Machine-learning estimates, not calculations

With ML-r2SCAN+rVV10, we obtain for NaTlO<sub>2</sub>(10-14) [R-3m] covered by MoO<sub>2</sub>(001) [P4<sub>2</sub>/mnm] (remark: this method failed a lab check: work of separation) an ideal work of separation of 2.49 J m⁻².
Calculations on YSe(100) [Fm-3m] covered by LuMg(100) [Pm-3m] with ML-r2SCAN+rVV10 yield an ideal work of separation of 1.4 J m⁻².
Calculations on I4/mmm TiAl3(112) on C2/m NbSb2(10-1) with ML-r2SCAN+rVV10 yield an ideal work of separation of 1.56 J m⁻².
With ML-r2SCAN+rVV10, we obtain for BaHI(001) [P4/nmm] covered by Ti<sub>5</sub>Si<sub>4</sub>(001) [P4<sub>1</sub>2<sub>1</sub>2] (remark: this method failed a lab check: work of separation) an ideal work of separation of 0.73 J m⁻².
With ML-r2SCAN+rVV10, we obtain for La<sub>4</sub>Ti<sub>3</sub>O<sub>12</sub>(01-12) [R-3] covered by Ir(100) [Fm-3m] (remark: this method failed a lab check: work of separation) an ideal work of separation of 1.42 J m⁻².
Calculations on P63/mmc Pm(0001) on Fm-3m ThN(100) with ML-r2SCAN+rVV10 yield an ideal work of separation of 1.96 J m⁻².
With ML-r2SCAN+rVV10, we obtain for Fm-3m Co2MnSi(110) on P-43m Cu3TaSe4(110) (remark: this method failed a lab check: work of separation) an ideal work of separation of 1.4 J m⁻².
With ML-r2SCAN+rVV10, we obtain for P63/mmc Zn(0001) on Pnnm CuSe2(001) an ideal work of separation of 0.96 J m⁻².